# Machine-learning estimates for known or invented materials

trigonal lithium magnesium germanide (Li<sub>4</sub>MgGe) (P-3m1, No. 164)
functional: ML-r2SCAN
energy of formation: -0.25 eV per atom

SmBe2ScS5 (P-4m2)
functional: ML-r2SCAN+rVV10
energy of formation: -1.71 eV per atom

tetragonal Cu<sub>2</sub>MgGeSe<sub>4</sub> (I-42m, No. 121)
functional: ML-r2SCAN+rVV10
energy of formation: -0.56 eV per atom

CuAg2GeSe4 (P3221)
functional: ML-HSE06+D3
energy of formation: -0.21 eV per atom

orthorhombic scandium vanadium oxide (Sc<sub>11</sub>V<sub>4</sub>O<sub>25</sub>) (Pmna, No. 53)
functional: ML-r2SCAN+U
energy of formation: -3.46 eV per atom

orthorhombic lead hafnium selenide (Pb<sub>3</sub>Hf<sub>2</sub>Se<sub>7</sub>) (Cmc2<sub>1</sub>, No. 36)
functional: ML-r2SCAN+rVV10
energy of formation: -1.07 eV per atom

Ca6N3Cl2Br (P-3m1)
functional: ML-r2SCAN
energy of formation: -1.77 eV per atom

rhombohedral lithium chromium vanadium oxide (Li<sub>4</sub>CrV<sub>3</sub>O<sub>8</sub>) (R-3m, No. 166)
functional: ML-r2SCAN+U
energy of formation: -2.47 eV per atom

La2Zn5Al3 (P-4m2)
functional: ML-r2SCAN
energy of formation: -0.44 eV per atom

monoclinic intermetallic W<sub>2</sub>Pt<sub>3</sub>Pd<sub>2</sub> (C2/m, No. 12)
functional: ML-r2SCAN
energy of formation: -0.19 eV per atom

trigonal AlIn<sub>3</sub>GeP<sub>3</sub> (P3m1, No. 156)
functional: ML-r2SCAN
energy of formation: -0.31 eV per atom

Cu5Al2Te7 (P31m)
functional: ML-r2SCAN+rVV10
energy of formation: -0.23 eV per atom

orthorhombic K<sub>2</sub>GaSb<sub>3</sub>Te<sub>2</sub>Cl<sub>10</sub> (P2<sub>1</sub>2<sub>1</sub>2<sub>1</sub>, No. 19)
functional: ML-r2SCAN+rVV10
energy of formation: -1.25 eV per atom

tetragonal intermetallic Nb<sub>3</sub>Ru<sub>4</sub>Zn (I4/mmm, No. 139)
functional: ML-r2SCAN
energy of formation: -0.35 eV per atom

tetragonal Cr<sub>3</sub>Si<sub>5</sub>PdS<sub>8</sub> (I-4m2, No. 119)
functional: ML-r2SCAN
energy of formation: -0.60 eV per atom

Lu2InCu3O9 (P3221)
functional: ML-HSE06
energy of formation: -1.68 eV per atom